Learned estimates of DFT results for known or invented materials (not first-principles results).

formula & space group & functional & Abbe number \\
\hline
orthorhombic Ho$_{2}$(SO$_{4}$)$_{3}$ & Pbcn & ML-r2SCAN+rVV10 shifted to the HSE06 gap & 72 \\
Li2PaUO6 & P21/c & ML-r2SCAN shifted to the HSE06 gap & 35.3 \\
C33H34AsLiN2O6 & P1 & ML-r2SCAN+rVV10 shifted to the HSE06 gap & 23.2 \\
monoclinic K$_{3}$Rb$_{2}$SrNpCl$_{11}$ & P2$_{1}$/m & ML-r2SCAN+rVV10 shifted to the HSE06 gap & 39.4 \\
orthorhombic Na$_{2}$PO$_{3}$F & Pnma & ML-r2SCAN shifted to the HSE06 gap & 83 \\
monoclinic Al$_{6}$H$_{16}$GaNO & P2$_{1}$ & ML-r2SCAN+rVV10 shifted to the HSE06 gap & 31.2 \\
tetragonal CaHg$_{4}$F$_{10}$ & I4/m & ML-r2SCAN shifted to the HSE06 gap & 35.6 \\
monoclinic InS$_{3}$ & P2$_{1}$/c & ML-r2SCAN+rVV10 shifted to the HSE06 gap & 9.5 \\
melilite-type Nd$_{2}$Be$_{2}$GeO$_{7}$ & - & ML-r2SCAN shifted to the HSE06 gap & 54.5 \\
tetragonal Sb$_{6}$As$_{2}$H$_{9}$S$_{7}$O$_{14}$ & P4$_{2}$ & ML-r2SCAN+rVV10 shifted to the HSE06 gap & 14.1 \\
CsSrI3 & Pnma & ML-r2SCAN+rVV10 shifted to the HSE06 gap & 26.4 \\
rhombohedral NiPdS$_{3}$ & R$\bar{3}$ & ML-r2SCAN+U shifted to the HSE06 gap & 6.4 \\
trigonal Ag$_{2}$ZrP$_{2}$O$_{6}$ & P$\bar{3}$m1 & ML-r2SCAN shifted to the HSE06 gap & 23.2 \\
triclinic C$_{17}$H$_{16}$N$_{2}$S$_{3}$ & P$\bar{1}$ & ML-r2SCAN+rVV10 shifted to the HSE06 gap & 12.5 \\
Ca4BiO(PO4)3 & P21/m & ML-r2SCAN shifted to the HSE06 gap + SOC & 38.9 \\
monoclinic In(NRb$_{3}$)(NRb$_{2}$)F$_{2}$ & P2$_{1}$/c & ML-r2SCAN+rVV10 shifted to the HSE06 gap & 8.7 \\
rhombohedral KCa$_{2}$NpO$_{6}$ & R3 & ML-r2SCAN shifted to the HSE06 gap & 20.4 \\
Ba2Mn6TlFe2F25 & R3 & ML-r2SCAN shifted to the HSE06 gap & 10.9 \\
triclinic C$_{14}$H$_{15}$ClN$_{2}$OPd & P$\bar{1}$ & ML-r2SCAN+rVV10 shifted to the HSE06 gap & 18.0 \\
tetragonal SrZn$_{3}$S$_{4}$ & I$\bar{4}$2m & ML-r2SCAN+rVV10 shifted to the HSE06 gap & 16.7 \\
C4H8AlSe5 & C2/c & ML-r2SCAN+U+rVV10 shifted to the HSE06 gap & 10.0 \\
monoclinic Cs$_{3}$NbAgTeIO$_{7}$ & C2/c & ML-r2SCAN shifted to the HSE06 gap & 25.8 \\
C12H9GdI2O8 & Cc & ML-r2SCAN+rVV10 shifted to the HSE06 gap & 17.5 \\
orthorhombic Ca$_{5}$Al$_{2}$Si$_{2}$N$_{8}$ & Pbcn & ML-r2SCAN shifted to the HSE06 gap & 26.3 \\